# Output of a DFT surrogate for materials that may not exist

Crystal	Symmetry	Theory	Result
Li2PbSe4Si	Cm	ML-r2SCAN	ε_elec from r2SCAN 7.0
Rb3Cd2SbF12	Pna21	ML-r2SCAN	high-frequency dielectric constant ε∞ 2.1
Sr2Zr7O16	P1	ML-HSE06	high-frequency dielectric constant ε∞ 4.1
HfS5SnSr	P2_1/m	ML-r2SCAN	ε_elec from r2SCAN 7.1
Lu8O11	P-1	ML-r2SCAN	ε_elec from r2SCAN 4.7
KO3PbRb	Cmc2_1	ML-HSE06	high-frequency dielectric constant ε∞ 3.3
Ag2ZnGeTe4	Pmn21	ML-HSE06	high-frequency dielectric constant ε∞ 9
Ti2CrCuAgS6	C2/m	ML-r2SCAN	ε_elec from r2SCAN 13
CrF6FeK	C2	ML-HSE06	high-frequency dielectric constant ε∞ 2.1
C14H15N5O	P-1	ML-r2SCAN	ε_elec from r2SCAN 3.0
CaF6Si	Fm-3m	ML-HSE06	high-frequency dielectric constant ε∞ 1.9
CaMnO6Se2	P2_1/c	ML-r2SCAN+U and HSE06	high-frequency dielectric constant ε∞ 3.1
Bi2ZnMnO6	C2/c	ML-r2SCAN+U and PBEsol+U	high-frequency dielectric constant ε∞ 8
B2O5Sr2	Cmcm	ML-r2SCAN	ε_elec from r2SCAN 2.7
C16H11NOS2	P-1	ML-r2SCAN	high-frequency dielectric constant ε∞ 3.4
In2Co9Se8S5	P1	ML-r2SCAN+U and HSE06	high-frequency dielectric constant ε∞ 10
KN7P4	Pnma	ML-HSE06	high-frequency dielectric constant ε∞ 3.7
Y2Zr2O5S2	I4/mmm	ML-r2SCAN	ε_elec from r2SCAN 5.0
Hf3Cu3PO8	R3	ML-HSE06	high-frequency dielectric constant ε∞ 4.8
Fe2PtSe9	P2_1	ML-r2SCAN	ε_elec from r2SCAN 16
Na2Al2Se3S	C2	ML-r2SCAN	ε_elec from r2SCAN 4.1
LaO3Y	Ibca	ML-r2SCAN	high-frequency dielectric constant ε∞ 3.9
AgS2Sc	I-42d	ML-r2SCAN	high-frequency dielectric constant ε∞ 5.9
Ba(OH)I·2H2O	P4/nmm	ML-r2SCAN and r2SCAN+rVV10	high-frequency dielectric constant ε∞ 2.9
Bi6RbS14Sb3	R-3m	ML-r2SCAN and r2SCAN+rVV10	high-frequency dielectric constant ε∞ 11
CsS2Tb	P2_1/c	ML-HSE06	high-frequency dielectric constant ε∞ 4.3
Ca2SSe2Sr	Cmc2_1	ML-r2SCAN	ε_elec from r2SCAN 4.7
C14H12Ag2N8S2	Aea2	ML-HSE06	high-frequency dielectric constant ε∞ 3.3
AlBe2CuS4	I-4	ML-r2SCAN and r2SCAN+rVV10	high-frequency dielectric constant ε∞ 5.5
Cs3NpO4(OH)2·3H2O	C2/c	ML-HSE06	high-frequency dielectric constant ε∞ 2.6
GaLaO3	R-3c	ML-HSE06	high-frequency dielectric constant ε∞ 4.3
Al2CaLu2O7	I4/mmm	ML-r2SCAN	high-frequency dielectric constant ε∞ 3.8